Estimated by a model fitted to DFT

Compound	Theory	Interfacial work of separation [J/m2]
P63/mmc Zn(0001) on Pnma MoGe2(001)	ML-predicted r2SCAN+rVV10	2.5